{"formula": "AlIn3P4", "sg": "P-43m", "xc": "ML-r2SCAN", "electron effective mass [m_e]": 0.141}
{"formula": "Sr2Lu2O5", "sg": "Pnma", "xc": "ML-r2SCAN", "electron effective mass [m_e]": 0.51}
{"formula": "BaFr2O7Ta2", "sg": "C2/m", "xc": "ML-r2SCAN", "electron effective mass [m_e]": 0.57}
{"formula": "Br6FrNb", "sg": "P-6m2", "xc": "ML-r2SCAN+rVV10", "electron effective mass [m_e]": 2.39}
{"formula": "Br7Ge2Li2Rb", "sg": "C2/m", "xc": "ML-r2SCAN+rVV10", "electron effective mass [m_e]": 0.37}
{"formula": "Hf7O16Sn", "sg": "I-4m2", "xc": "ML-r2SCAN", "electron effective mass [m_e]": 0.89}
{"formula": "Cu2NiSe3(PO4)6", "sg": "P1", "xc": "ML-r2SCAN+U", "electron effective mass [m_e]": 17.3}
{"formula": "FrRb2SiF7", "sg": "P4/mbm", "xc": "ML-r2SCAN", "electron effective mass [m_e]": 0.48}
{"formula": "C17H15ClO3S", "sg": "P-1", "xc": "ML-r2SCAN+rVV10", "electron effective mass [m_e]": 8.2}
{"formula": "Tl2CeCu2S5", "sg": "C2/m", "xc": "ML-r2SCAN", "electron effective mass [m_e]": 20.3}
{"formula": "CrMoO6V2", "sg": "P1", "xc": "ML-r2SCAN+U", "electron effective mass [m_e]": 8.6}
{"formula": "Bi2BrO4Pr", "sg": "P4/mmm", "xc": "ML-r2SCAN+rVV10", "electron effective mass [m_e]": 0.270}